Neural-network predictions for known or invented materials (not first-principles results)

| compound | symmetry | system | method | result |
|---|---|---|---|---|
| (111) cubic Y3ZrH8 surface | Pm-3m | - | ML-BEEF-vdW, on RPBE's structures | adsorption energy of O by BEEF-vdW -2.14 eV |
| (110) tetragonal platinum monoboride surface | I41/amd | - | ML-RPBE | adsorption energy of CO by RPBE -0.88 eV |
| (11-20) rhombohedral BiInSe3 surface | R3m | - | ML-r²SCAN | adsorption energy of H by r2SCAN 0.39 eV |
| (10-11) rhombohedral Mn2NiTe8Pt6 surface | R-3 | - | ML-r²SCAN | adsorption energy of H2O by r2SCAN -0.55 eV |
| (010) orthorhombic Sr3Al4 surface | Cmcm | - | ML-r²SCAN | adsorption energy of NH3 by r2SCAN -0.66 eV |
| Ta2CuZn3 | P63/mmc | (10-10) surface | ML-RPBE | adsorption energy of H by RPBE -0.81 eV |
| (100) orthorhombic Pd2Bi2Te surface | Cmc21 | - | ML-RPBE | adsorption energy of H by RPBE 0.34 eV |
| (121) perovskite gadolinium indate surface | - | - | an ML model of the study of adsorption in HSE06+D4 (starting from r2SCAN's structures) | adsorption energy of F by HSE06+D4 0.08 eV |
| Ta2Ti4Ga2CN4 | P-3m1 | (0001) surface | ML-r²SCAN | adsorption energy of O by r2SCAN -0.87 eV |
| (10-1) monoclinic Sr2CrSe4 surface | P21/m | - | an ML model of the study of adsorption in HSE06 (starting from r2SCAN's structures) | adsorption energy of H by HSE06 0.43 eV |
| (10-10) trigonal strontium zinc oxide surface | P3121 | - | an ML model of the study of adsorption in HSE06 (starting from r2SCAN's structures) | adsorption energy of S by HSE06 -0.28 eV |
| (112) tetragonal SrCuGaGe2 surface | I-4m2 | - | ML-r²SCAN | adsorption energy of S by r2SCAN -1.26 eV |
| (100) tetragonal LaNi4Bi8 surface | I4/mmm | - | ML-RPBE | adsorption energy of S by RPBE -0.90 eV |
| HfSnF6 | Fm-3m | (111) surface | ML-r²SCAN | adsorption energy of OOH by r2SCAN 4.45 eV |
| LiAl5 | P6/mmm | (10-11) surface | ML-r²SCAN | adsorption energy of O by r2SCAN -2.05 eV |
| (111) tetragonal ZrPtBSi surface | P4/nmm | - | ML-RPBE | adsorption energy of H by RPBE -0.41 eV |
| Cs3SnPTe2 | P21/c | (100) surface | an ML model of the study of adsorption in HSE06+D4 (starting from r2SCAN's structures) | adsorption energy of O by HSE06+D4 1.10 eV |
| Li7Pt2Te9Sn6 | P3m1 | (11-20) surface | ML-RPBE | adsorption energy of H by RPBE -0.15 eV |
| (10-12) trigonal ScMgB surface | P3m1 | - | ML-RPBE | adsorption energy of N by RPBE -2.09 eV |
| (012) monoclinic Sc4Ni3Cu surface | Pm | - | ML-RPBE | adsorption energy of H by RPBE -0.72 eV |
| PdSi | Immm | (110) surface | ML-BEEF-vdW, on RPBE's structures | adsorption energy of S by BEEF-vdW -0.97 eV |
| (10-11) rhombohedral In3LaO6 surface | R-3 | - | ML-BEEF-vdW, on RPBE's structures | adsorption energy of OOH by BEEF-vdW 3.74 eV |
| (0001) hexagonal hafnium indium carbide surface | P63/mmc | - | ML-r²SCAN | adsorption energy of O by r2SCAN -3.66 eV |
| (10-1) monoclinic Y4Ge2SeS surface | P2/m | - | ML-RPBE | adsorption energy of CH3 by RPBE 0.87 eV |
| (0001) rhombohedral BiNi2InO6 surface | R3 | - | ML-r²SCAN | adsorption energy of NH3 by r2SCAN -1.34 eV |
| Ta10Zn5Ir2W3 | P1 | (1-11) surface | ML-r²SCAN | adsorption energy of OH by r2SCAN -2.15 eV |
| In7Te10 | R32 | (10-10) surface | an ML model of the study of adsorption in HSE06+D4 (starting from r2SCAN+rVV10's structures) | adsorption energy of S by HSE06+D4 0.02 eV |
| (101) tetragonal NdNi2Sn2 surface | I4/mmm | - | ML-BEEF-vdW, on RPBE's structures | adsorption energy of C by BEEF-vdW 2.53 eV |
| (0001) rhombohedral bismuth telluride surface | R-3m | - | ML-RPBE | adsorption energy of H by RPBE 1.36 eV |
| La8PtCu2 | C2/m | (10-1) surface | an ML model of the study of adsorption in HSE06+D4 (starting from r2SCAN's structures) | adsorption energy of F by HSE06+D4 -3.10 eV |
| (111) orthorhombic HoCo2Si2 surface | Fddd | - | ML-RPBE | adsorption energy of N by RPBE -0.70 eV |
| (10-1) triclinic strontium hafnate surface | P-1 | - | an ML model of the study of adsorption in HSE06+D4 (starting from r2SCAN's structures) | adsorption energy of OH by HSE06+D4 1.47 eV |